According to ML-DFT (r2SCAN), MgAg₆Fe (P4/mmm) has a plasma frequency of 5.41 eV.
At the ML-DFT (r2SCAN) level, Ti₆Rh₃Se₈S₄ (C2) shows a plasma frequency of 1.70 eV.
At the ML-DFT (r2SCAN) level, Ti₆Ni₃Pd₂Pt (Cmmm) shows a plasma frequency of 4.05 eV.
At the ML-DFT (r2SCAN) level, MoAlMg (Pm3̄m) shows a plasma frequency of 4.75 eV.
According to ML-DFT (r2SCAN), V4Cr3Al (P4/mmm) has a plasma frequency of 3.32 eV.
At the ML-DFT (r2SCAN) level, Ti₄GaNi₂S₉ (P3̄m1) shows a plasma frequency of 1.67 eV.
At the ML-DFT (r2SCAN) level, Cd4Nb3O10 (I4/mmm) shows a plasma frequency of 3.13 eV.
According to ML-DFT (r2SCAN), Sc₂Pd₃Ga₂ (C2/m) has a plasma frequency of 3.82 eV.
At the ML-DFT (r2SCAN) level, NiIr₃Sb₈ (P2/m) shows a plasma frequency of 3.26 eV.
At the ML-DFT (r2SCAN) level, CaPd₇P₂ (I4/mmm) shows a plasma frequency of 4.10 eV.
According to ML-r2SCAN+rVV10, NbAuS (P3̄m1) has a plasma frequency of 3.22 eV.
According to ML-DFT (r2SCAN), V₂CrPt₈ (C2/m) has a plasma frequency of 2.46 eV.
According to ML-DFT (r2SCAN), SrGa₃ (Pm3̄m) has a plasma frequency of 6.54 eV.
According to ML-DFT (r2SCAN), Sr₄MgGa (C2/c) has a plasma frequency of 2.07 eV.
According to ML-DFT (r2SCAN), CuSrAl (P21/m) has a plasma frequency of 3.54 eV.
At the ML-DFT (r2SCAN) level, La₃IrAl₃Ca₂ (Pm) shows a plasma frequency of 1.98 eV.
At the ML-DFT (r2SCAN) level, Sc₄CuIn₃ (P4/mmm) shows a plasma frequency of 3.40 eV.
According to ML-DFT (r2SCAN), ScTi₂GaAu (P4/mbm) has a plasma frequency of 2.23 eV.
At the ML-DFT (r2SCAN) level, Ni20AlB14 (Fm-3m) shows a plasma frequency of 2.46 eV.
According to ML-DFT (r2SCAN), Ca₁₅Zn₆InGe₂ (Cmmm) has a plasma frequency of 2.08 eV.
At the ML-DFT (r2SCAN) level, HfNb3AlGe4 (P42/mmc) shows a plasma frequency of 2.70 eV.
At the ML-DFT (r2SCAN) level, Sr₃Sc₃Cu₃Ni₄Ir₂ (Cmcm) shows a plasma frequency of 2.32 eV.
According to ML-DFT (r2SCAN), LaGeAuAl₂ (P4/nmm) has a plasma frequency of 3.44 eV.
According to ML-DFT (r2SCAN), CeNiH₄ (Cmcm) has a plasma energy in r2SCAN of 1.67 eV.
According to ML-DFT (r2SCAN), SrSc₃TaV₃N₈ (P2/m) has a plasma frequency of 2.05 eV.
According to ML-DFT (r2SCAN), SrZrAg₄ (P6̄m2) has a plasma frequency of 3.78 eV.
According to ML-DFT (r2SCAN), GdRu₃B₂ (P6/mmm) has a plasma frequency of 4.46 eV.
At the ML-DFT (r2SCAN) level, Ba₂Al₆Ni₉SbPt₆ (C2/m) shows a plasma frequency of 3.01 eV.
According to ML-r2SCAN, from the Fermi surface, La₄In₃Si (Pmm2) has a mean plasma frequency of 2.08 eV.
At the ML-DFT (r2SCAN) level, La5Ta2In (I4/mcm) shows a plasma frequency of 2.35 eV.
According to ML-DFT (r2SCAN), Ca₁₅Y₅Sc₄Al₁₂ (P6₃mc) has a plasma frequency of 1.26 eV.
At the ML-DFT (r2SCAN) level, MnCu₆Si₈Ru (C2/m) shows a plasma energy in r2SCAN of 2.83 eV.